Machine-learning estimates, not calculations

P63/mmc Tm(0001) on P42/mnm MgH2(110)
functional: ML-predicted r2SCAN+rVV10
remark: this method failed a lab check: work of separation
interface separation energy: 1.7 J/m^2

P63/mmc Nb2GaC(10-10) on P63/mmc Nb2AlC(10-10)
functional: ML-predicted r2SCAN+rVV10
interface separation energy: 4.68 J/m^2

Cmcm YGe(001) grown on Immm CsS(101)
functional: ML-predicted r2SCAN+rVV10
remark: this method failed a lab check: work of separation
interface separation energy: 1.24 J/m^2

R-3m PtCoO2(0001) grown on Pmn21 TaIrTe4(001)
functional: ML-predicted r2SCAN+rVV10
interface separation energy: 2.64 J/m^2

P63/mmc Os(0001) grown on R-3m KSmS2(10-14)
functional: ML-predicted r2SCAN+rVV10
remark: this method failed a lab check: work of separation
interface separation energy: 1.38 J/m^2

P4/mbm Nb3B2(100) grown on Pm-3m BaZrO3(110)
functional: ML-predicted r2SCAN+rVV10
remark: this method failed a lab check: work of separation
interface separation energy: 1.98 J/m^2

Im-3m W(110) grown on P63/mmc Co(10-11)
functional: ML-predicted r2SCAN+rVV10
interface separation energy: 5.38 J/m^2

Pm-3m TmAu(100) grown on I41/amd Sn(100)
functional: ML-predicted r2SCAN+rVV10
interface separation energy: 2.34 J/m^2

Pm-3m MgPd(100) on Pca21 PtGeSe(100)
functional: ML-predicted r2SCAN+rVV10
remark: this method failed a lab check: work of separation
interface separation energy: 2.17 J/m^2

P-421c Pd4Se(100) grown on I4/mmm Sr2ZnN2(001)
functional: ML-predicted r2SCAN+rVV10
remark: this method failed a lab check: work of separation
interface separation energy: 1.97 J/m^2

P4/nmm HfSiS(001) on Cmcm CaAg(010)
functional: ML-predicted r2SCAN+rVV10
interface separation energy: 1.01 J/m^2

Pm-3m TbHg(111) on P4/mbm Mo3B2(100)
functional: ML-predicted r2SCAN+rVV10
interface separation energy: 3.49 J/m^2

P4/nmm NaMgAs(001) grown on I-42m Ag2BaGeS4(001)
functional: ML-predicted r2SCAN+rVV10
interface separation energy: 0.46 J/m^2

Fm-3m ZrN(100) grown on I213 Hg3S2Cl2(100)
functional: ML-predicted r2SCAN+rVV10
remark: this method failed a lab check: work of separation
interface separation energy: 2.06 J/m^2

Cmcm YGe(001) grown on P63/mmc LiO(0001)
functional: ML-predicted r2SCAN+rVV10
remark: this method failed a lab check: work of separation
interface separation energy: 4.66 J/m^2

F-43m InAs(100) grown on Pnma BiCuS2(001)
functional: ML-predicted r2SCAN+rVV10
interface separation energy: 0.51 J/m^2

R-3m PtCoO2(0001) on Pm-3m Sc3InN(110)
functional: ML-predicted r2SCAN+rVV10
interface separation energy: 4.99 J/m^2

CrB-structured TaB(111)–Ag(001) interface
functional: ML-predicted r2SCAN+rVV10
remark: this method has passed no lab check, and failed one on pairs that react
work of interfacial separation per unit area: 2.71 J/m^2

Cmcm LaRh(010) grown on Pm-3m ZrRh3(111)
functional: ML-predicted r2SCAN+rVV10
interface separation energy: 2.83 J/m^2

Pm-3m Ni3Si(111) grown on P6222 TaGe2(0001)
functional: ML-predicted r2SCAN+rVV10
interface separation energy: 4.09 J/m^2

P-3m1 CaMg2Bi2(0001) on P42/mnm CoF2(101)
functional: ML-predicted r2SCAN+rVV10
interface separation energy: 0.88 J/m^2

P63/mmc Lu(10-11) grown on P6/mmm ScB2(10-11)
functional: ML-predicted r2SCAN+rVV10
interface separation energy: 2.83 J/m^2

P63mc GaN(10-10) grown on Ibam Ba2ZnAs2(110)
functional: ML-predicted r2SCAN+rVV10
interface separation energy: 0.89 J/m^2

I4/m Ti5Se4(100) grown on I-43d Cu15Si4(110)
functional: ML-predicted r2SCAN+rVV10
interface separation energy: 1.36 J/m^2

Fm-3m LiI(111) grown on R-3 NiTiO3(0001)
functional: ML-predicted r2SCAN+rVV10
interface separation energy: 1.14 J/m^2

Fm-3m LiF(100) grown on P4/nmm PbClF(001)
functional: ML-predicted r2SCAN+rVV10
interface separation energy: 0.22 J/m^2

P6/mmm YSi2(11-20) grown on Fm-3m KCl(110)
functional: ML-predicted r2SCAN+rVV10
remark: this method failed a lab check: work of separation
interface separation energy: 0.32 J/m^2

rhombohedral trifluoride-structured AlF3(11−20)–CuZn(110) interface
functional: ML-predicted r2SCAN+rVV10
remark: this method failed a lab check: a work of adhesion's change between two substrates
work of interfacial separation per unit area: 0.27 J/m^2

Fm-3m HoS(100) grown on I4/m Ba2CaWO6(001)
functional: ML-predicted r2SCAN+rVV10
remark: this method failed a lab check: work of separation
interface separation energy: 1.3 J/m^2

Pnma IrSi(011) grown on P21212 Pd7Se4(010)
functional: ML-predicted r2SCAN+rVV10
interface separation energy: 2.64 J/m^2

orthorhombic perovskite-structured LaScO3(001)–Ce(111) interface
functional: ML-predicted r2SCAN+rVV10
remark: this method failed a lab check: a work of adhesion's change between two substrates
work of interfacial separation per unit area: 1.71 J/m^2

P42/mnm MoO2(001) grown on Pnna GeAsSe(001)
functional: ML-predicted r2SCAN+rVV10
remark: this method failed a lab check: work of separation
interface separation energy: 0.89 J/m^2